Crystal, Functional, Remark, Hole barrier from the first layer into the second [eV]
La0.5Y0.5Al0.25Ga0.75O3/LaGa0.5In0.5O3 on SrTiO3(001), an ML model of a dielectric-dependent hybrid with spin–orbit coupling, this method failed a lab check, -0.12
"junction between strontium stannate and La0.5Y0.5Al0.75Ga0.25O3, coherently strained to (001)-oriented SrZr0.25Sn0.75O3", an ML model of a dielectric-dependent hybrid with spin–orbit coupling, this method failed a lab check, -0.59